Rough figures, taken from calculations and perturbed at random

alpha-Al2O3 in R-3c, single N atom replacing O and the H_i defect on neighbouring sites
functional: approximate HSE06
transition level below conduction band (+2/+1): 7.59 eV

4H-SiC, P atom occupying a Si site paired with an extra, interstitial C atom
functional: approximate HSE06
pair binding energy (P_Si(+1) + C_i(-2) → P_Si–C_i(-1)): 1.88 eV

monoclinic ZrO2 in P21/c, vacancy of O next to a vacancy of O
functional: approximate HSE06
binding energy (positive if they attract) (v_O(0) + v_O(+1) → v_O–v_O(+1)): -0.01 eV

diamond cubic Si in Fd-3m, Al on Si's site next to interstitial F
functional: approximate HSE06
binding energy with pair and constituents neutral: 2.39 eV

Hf0.5Zr0.5O2 in hafnia's polar orthorhombic form, with Hf and Zr in alternate (001) planes, La_Hf-Si_Hf complex
functional: approximate HSE06
remark: the host may rearrange around La_Hf–Si_Hf(+1); the host may rearrange around La_Hf–Si_Hf(+2)
transition level below conduction band (+2/+1): 6.23 eV

BeO in P63mc, +4 state of interstitial Zr atoms, wurtzite
functional: approximate HSE06
remark: In r2SCAN a form with the displaced host atom further from the guest, or the host further rearranged, lies up to 0.1 eV below the lowest compact form
long-range migration barrier (in all three dimensions): 2.41 eV

wurtzite GaN, C at a Ga site paired with a P atom occupying a N site
functional: approximate HSE06
remark: C_Ga–P_N(+5) may not be converged; C_Ga–P_N(+1) can rearrange into a lower defect; C_Ga–P_N can rearrange into a lower defect
ε(+5/+1) measured down from the conduction band edge: 2.96 eV

monoclinic HfO2, La on Hf's site next to interstitial Li
functional: approximate HSE06
binding energy associated with La_Hf(0) + Li_i(+1) → La_Hf–Li_i(+1): -0.13 eV